# Predictions of a model fitted to DFT for materials that may not exist (not simulated directly)

ML-r²SCAN+rVV10 run on Co2Si(101) (Pnma)/HfO2(111) (Fm-3m) stack (remark: this method failed a lab check) finished: ideal work of separation (W_sep) = 1.5 J/m2
ML-r²SCAN run on CdSb2F12 (#2) finished: r2SCAN electronic dielectric constant = 2.2
ML-r²SCAN run on glassy (Si0.54Zr0.46)O2 (remark: a learned potential made the glass) finished: static dielectric constant = 10
ML-HSE run on EuTa7O19 (#188) finished: estimated band gap = 2.7 eV
ML-r²SCAN+rVV10 run on InScS3 (P61), (10-11) surface finished: ionization potential = 6.2 eV
ML-r²SCAN with HSE06's shift run on amorphous Fe54Ti46 oxide (remark: a learned potential made the glass; this method failed a lab check) finished: estimated Tauc gap = 3.9 eV
ML-r²SCAN run on RaB2SeO3 (Pc), at 300 K finished: isotopically pure lattice thermal conductivity = 1.6 W/m-K
ML-r²SCAN run on Ba12PtIn6 (Im-3), (110) surface finished: surface formation energy = 0.4 J/m2